Machine-learning estimates, not calculations

surrogate HSE06 gives B on the Hf sublattice and substitutional Si on the Hf site side by side in polar orthorhombic HfO2 a complex binding energy for total charge -3 of 0.73 eV.